Estimates, from a fitted model

In the molybdenum gadolinium sulfide Mo6GdS8, ML-estimated Debye temperature is 340 K. In intermetallic Ta0.94Zr0.06, ML-estimated Debye temperature is 250 K.